Within ML-r²SCAN, rhombohedral intermetallic Nb₁₂PtSn₃ (space group No. 167) is found to have an enthalpy of formation of -0.25 eV atom⁻¹.

rhombohedral SrCaSi₂F₁₂ (space group No. 166) was studied in ML-r²SCAN, where its enthalpy of formation equals -3.76 eV atom⁻¹.